Estimated by a model fitted to DFT

| formula | method | remark | interface separation energy [J m-2] |
|---|---|---|---|
| tetragonal CuBSe2(101) with a rock-salt KI(100) overlayer | estimated r2SCAN+rVV10 | - | 0.42 |
| bcc Nb(110) with a tetragonal Ta5Si3(101) overlayer | estimated r2SCAN+rVV10 | - | 4.33 |
| SiO2(100) [P41212] with a tetragonal MnF2(110) overlayer | estimated r2SCAN+rVV10 | - | 1.87 |
| Im-3m Fe(110) on P63/mmc InSe(0001) | estimated r2SCAN+rVV10 | this method failed a lab check: work of separation | 1.08 |